Machine-learning estimates, not calculations

According to ML-predicted HSE06, a complex of a Br atom occupying an O site and a Te_O substitution in monoclinic HfO2 (remark: shallow levels aren't counted) has a +1/-1 level relative to the VBM of 5.06 eV.